Within ML-r²SCAN, the (210) surface of FeRh (space group Pm-3m) is found to have a DFT-r2SCAN adsorption energy of atomic oxygen of -0.56 eV.
Within ML-r²SCAN, Sr2PrPd4 (space group Immm) is found to have a formation energy of -0.67 eV per atom.
the GaAs–GaAs0.75Sb0.25 heterointerface on InP(001) was studied in ML-HSE06 + SOC (remark: this method failed a lab check), where its Ev(first layer) - Ev(second layer) equals -0.13 eV.
Within ML-r2SCAN+rVV10 with HSE06 band edges, R-3m CdCN2(01-12) on I-42d CuGaS2(101) is found to have an Ev(film) - Ev(substrate) of -0.77 eV.